Estimated by a model fitted to DFT

At the ML-estimated HSE06 level, the nearest-neighbour pair of Re substituting for Zn and the N interstitial in wurtzite ZnO (remark: shallow levels aren't counted) shows a +2/+1 charge-state transition energy above the VBM of 1.62 eV.
At the ML-predicted HSE06 level, the Ti_Hf-Ni_i complex in polar orthorhombic HfO2 (remark: shallow levels aren't counted) shows an energy of the +4/+3 transition above the valence band top of 1.11 eV.